Machine-learning estimates for real and hypothetical materials.

We ran ML-GGA-PBEsol on Ca8Ho15WO32 (R-3m) and found that its shear modulus G is 48.5 GPa.
We ran ML-r²SCAN on MgAgRh4Ga2 (P4/mmm) and found that its bulk modulus B0 is 181 GPa.
When Y2V6N9 (P-31m) is calculated with ML-r²SCAN, the predicted electronic band gap is 0.00 eV.
When the (11-20) surface of Sr3SnSeS3 (R3m) is calculated with ML-r²SCAN, the ionization potential (IP) is 3.97 eV.